Surrogate-model predictions for materials that may not exist.

Q: What does ML-DFT-r2SCAN give for CrLa2H6 in Fm-3m, cubic (for T = 300 K)?
A: The lattice thermal conductivity κ_pure of isotopically pure material is 20.5 W/m-K.